Learned estimates of DFT results for known or invented materials (not calculations):

Calculations on intermetallic Ni$_6$GaAl (space group Cmmm, #65) with ML-r2SCAN meta-GGA yield a density of states at the Fermi level of 0.588 per eV per atom. With ML-r2SCAN+rVV10, we obtain for AgSn3Se6 (space group R3) an optical absorption per unit volume of a small spherical particle in water between 700 and 1350 nm of 4.13 μm²/μm³. Calculations on LaCu2Al (space group R-3m) with ML-r2SCAN meta-GGA yield a spin polarization ratio at the Fermi level of 3 %. Calculations on Sr2AuSnP (space group P21/m) with ML-r2SCAN+rVV10 yield a g(E$_F$) of 0.181 per eV per atom. Calculations on Rb6Pa2Ti2Te25 (space group C2/m) with ML-r2SCAN+rVV10 shifted to the HSE06 gap yield an absorption threshold for vertical transitions at α = 1 μm⁻¹ of 1.51 eV. Calculations on a Pd(111) coating on V$_2$C(111) with ML-r2SCAN+rVV10 (remark: this method failed a lab check) yield a min(W$_{sep}$, 2γ_metal) of 3.77 J m⁻². Calculations on LaAu6 (space group Cmcm) with ML-r2SCAN meta-GGA yield an ε$_2$ at 0.75 eV excluding the intraband (Drude) term of 54. With ML-r2SCAN shifted to the HSE06 gap+SOC, we obtain for Cs2SrPa2O7 (space group I4/mmm) a double refraction at long wavelengths of 0.051. With ML-r2SCAN meta-GGA, we obtain for intermetallic La$_2$Zn$_7$Ca (space group P-4m2, #115) an ε$_2$ at 5 eV excluding the intraband (Drude) term of 7.00. With ML-r2SCAN meta-GGA, we obtain for SiIrO$_4$ (space group Cmmm, #65) a C$_{12}$ of 60 GPa. Calculations on Ba$_2$Si$_3$PdSb$_4$ (space group P-4m2, #115) with ML-r2SCAN meta-GGA yield an ε$_2$ at 1.25 eV excluding the intraband (Drude) term of 17.1. With ML-r2SCAN+rVV10, we obtain for Na$_3$AgO$_2$(001) on a Sm(0001) substrate a shortest film–substrate distance of 2.24 Å. Calculations on intermetallic Sc$_6$Ru$_5$Mg (space group Immm, #71) with ML-r2SCAN meta-GGA yield an imaginary dielectric function ε$_2$(633 nm) of 14.7. Calculations on intermetallic IrBa$_2$ (space group Fm-3m, #225) with ML-r2SCAN meta-GGA yield an optical absorption per unit volume of a small spherical particle in water between 700 and 1350 nm of 7.95 μm²/μm³. Calculations on PbPd$_5$Os$_5$CoZr$_6$ (space group Cmmm, #65) with ML-r2SCAN meta-GGA yield a wavelength of the reflectance dip of 525 nm. With ML-r2SCAN+U, we obtain for lutetium copper oxide (LuCu$_2$O$_4$) (space group C2/c, #15) an energy gain of the FM state over the most stable alternative spin configuration of -5 meV per magnetic atom.